# Machine-learning estimates for known or invented materials

ML-r2SCAN+rVV10 predicts that V2NiS6 [C2/m] has an Im ε_inter at ħω = 2 eV of 12. ML-r²SCAN predicts that hexagonal Ta3AlN8 [P6/mmm] has an Im ε_inter at ħω = 2 eV of 5.8. ML-r²SCAN gives Zr4PdSi [P4/mcc] an Im ε_inter at ħω = 2 eV of 21. ML-r²SCAN predicts that trigonal Hf2Mn2FeSi2Ni5 [P-3m1] has an Im ε_inter at ħω = 2 eV of 21. ML-r²SCAN predicts that ScNb6C3S6 [C2/m] has an Im ε_inter at ħω = 2 eV of 10. ML-r²SCAN gives tetragonal Mg2RhIn6 [P4_2/mnm] an Im ε_inter at ħω = 2 eV of 23. ML-r²SCAN gives cubic Hf6Pd16Al7 [Fm-3m] an Im ε_inter at ħω = 2 eV of 17. ML-r²SCAN gives tetragonal Bi3Au2Ga [P4/mmm] an Im ε_inter at ħω = 2 eV of 23. ML-r²SCAN gives tetragonal Ca2Y4Ga3Sb [P-4m2] an Im ε_inter at ħω = 2 eV of 17. ML-r²SCAN gives cubic TaCuPtZn [F-43m] an Im ε_inter at ħω = 2 eV of 24. ML-r²SCAN gives tetragonal Ca2CuZn3Ga4 [P-4m2] an Im ε_inter at ħω = 2 eV of 13. ML-r²SCAN gives Sc2TcSiC [P4/mmm] an Im ε_inter at ħω = 2 eV of 17. ML-r²SCAN predicts that hexagonal Zr2Ag3Ir [P6_3/mmc] has an Im ε_inter at ħω = 2 eV of 20. ML-r²SCAN gives monoclinic NiIrIn [C2/m] an Im ε_inter at ħω = 2 eV of 20. ML-r²SCAN gives hexagonal La7Sn3 [P6_3mc] an Im ε_inter at ħω = 2 eV of 19. ML-r²SCAN gives cubic TaNiCuTe [F-43m] an Im ε_inter at ħω = 2 eV of 19. ML-r²SCAN gives rhombohedral Y3Al6Zn4NiPt8Au2 [R3] an Im ε_inter at ħω = 2 eV of 16. ML-r²SCAN predicts that tetragonal Ca2Pt4AlGe3 [P-4m2] has an Im ε_inter at ħω = 2 eV of 11. ML-r²SCAN predicts that Mg2AlCoGe2 [Imm2] has an Im ε_inter at ħω = 2 eV of 16. ML-r²SCAN predicts that tetragonal Y3MnCo2B2N4 [I4/mmm] has an Im ε_inter at ħω = 2 eV of 10. ML-r²SCAN gives monoclinic Ag2Au8In [C2/m] an Im ε_inter at ħω = 2 eV of 3.7. ML-r²SCAN predicts that ScGa6Bi [Cm] has an Im ε_inter at ħω = 2 eV of 34. ML-r²SCAN gives tetragonal Ti12ZnIn3 [P4/mmm] an Im ε_inter at ħω = 2 eV of 20. ML-r²SCAN predicts that Hf4NbN5 [P-6m2] has an Im ε_inter at ħω = 2 eV of 18.